Estimated by a model fitted to DFT

Compound & Symmetry & Case & Method & Remark & Result \\
\hline
zinc oxide (ZnO) & - & vacant Zn site paired with a Lu substitutional on Zn & ML-estimated HSE06 & shallow levels aren't counted & transition level below conduction band (+1/0) 2.22 eV \\
hexagonal lanthanum oxide & - & Hf substitutional on La paired with a C substitutional on La & ML-estimated HSE06 & - & binding energy (positive if they attract) (C_La(+3) + Hf_La(+1) → C_La–Hf_La(+4)) 0.45 eV \\
α-Al2O3 & R-3c & La on Al's site next to S on O's site & surrogate HSE06 & - & binding energy (positive if they attract) (La_Al(0) + S_O(0) → La_Al–S_O(0)) 0.35 eV \\
2H-molybdenum disulfide & - & Cr interstitial paired with a Br substitutional on S & ML-HSE06 & - & binding energy (positive if they attract) (Br_S(+1) + Cr_i(+1) → Br_S–Cr_i(+2)) -0.43 eV \\
CuAu-type InGaAs2 & - & Ti substitutional on In paired with a Nb substitutional on In, long-range-ordered alloy & ML-HSE06 & - & binding energy (positive if they attract) (between neutral defects) 0.07 eV \\
zinc-blende SiGe & F-43m & Al on Ge's site next to interstitial Cu, an ordered alloy & ML-HSE06 & - & binding energy (positive if they attract) (Al_Ge(-1) + Cu_i(+1) → Al_Ge–Cu_i(0)) 0.56 eV \\
ordered crystalline IGZO & - & vanadium interstitial migration, q = +3 & ML-r²SCAN & - & migration barrier 1.15 eV \\
alpha-quartz silica & #154 & K interstitial paired with a Cu substitutional on Si & ML-HSE06 & - & binding energy (positive if they attract) (Fermi level at mid-gap) 3 eV \\
gallium arsenide (GaAs) & - & W substitutional on Ga paired with a Mg substitutional on Ga & ML-estimated HSE06 & - & binding energy (positive if they attract) (between neutral defects) 1.36 eV \\
quartz-type germanium dioxide & - & Hf substitutional on Ge paired with a Ba substitutional on Ge & ML-estimated HSE06 & - & binding energy (positive if they attract) (Ba_Ge(0) + Hf_Ge(0) → Ba_Ge–Hf_Ge(0)) 0.94 eV \\
monoclinic ZrO2 & P21/c & P on O's site next to W on Zr's site & surrogate HSE06 & - & binding energy (positive if they attract) (P_O(-1) + W_Zr(0) → P_O–W_Zr(-1)) 0.65 eV \\
iridium (Ir) & - & As–vacancy pair moving on the Ir sublattice & ML-predicted r²SCAN & - & migration barrier 2.01 eV \\